{"formula": "NiP4", "sg": "C2/c", "xc": "ML-r2SCAN", "mean linear thermal expansion at 300 K [ppm/K]": 8.0}